{"formula": "Hf3Mn2Au", "sg": "#164", "xc": "an ML model of the bands' velocities (r2SCAN, with PBEsol's spin-orbit correction)", "ħω_p (r²SCAN) [eV]": 3.50}
{"formula": "Y8ReGa2", "sg": "#191", "xc": "ML-r2SCAN", "intraband plasma frequency [eV]": 1.74}
{"formula": "CaRu2Al10", "sg": "#63", "xc": "ML-r2SCAN", "intraband plasma frequency [eV]": 2.21}
{"formula": "SrAu2Ga5", "sg": "#12", "xc": "ML-r2SCAN", "intraband plasma frequency [eV]": 5.09}
{"formula": "Se6GaSn2", "sg": "#189", "xc": "ML-r2SCAN", "intraband plasma frequency [eV]": 2.01}
{"formula": "Pu2Ti2Se3S2", "sg": "Pnma", "xc": "ML-r2SCAN+rVV10", "intraband plasma frequency [eV]": 0.61}
{"formula": "V5Cu", "sg": "#65", "xc": "ML-r2SCAN", "intraband plasma frequency [eV]": 3.45}
{"formula": "Ca3Pd5", "sg": "#65", "xc": "ML-r2SCAN", "intraband plasma frequency [eV]": 3.65}
{"formula": "Na4InSnHg2", "sg": "#160", "xc": "ML-r2SCAN", "intraband plasma frequency [eV]": 3.74}
{"formula": "ScTa2Al", "sg": "#99", "xc": "ML-r2SCAN", "intraband plasma frequency [eV]": 3.67}
{"formula": "Cu2GeS3 (copper germanium sulfide)", "sg": "#44", "xc": "ML-r2SCAN", "intraband plasma frequency [eV]": 0.60}
{"formula": "Ti5Ga3", "sg": "#193", "xc": "ML-r2SCAN", "intraband plasma frequency [eV]": 1.82}
{"formula": "V3CuHg", "sg": "#12", "xc": "ML-r2SCAN", "intraband plasma frequency [eV]": 2.42}
{"formula": "Cs2La2Sb2S", "sg": "I4/mmm", "xc": "ML-r2SCAN+rVV10", "intraband plasma frequency [eV]": 0.97}
{"formula": "Nb2IrAg3", "sg": "#194", "xc": "ML-r2SCAN", "intraband plasma frequency [eV]": 4.18}
{"formula": "Y4Cr2Ni9As4", "sg": "#65", "xc": "ML-r2SCAN", "intraband plasma frequency [eV]": 1.81}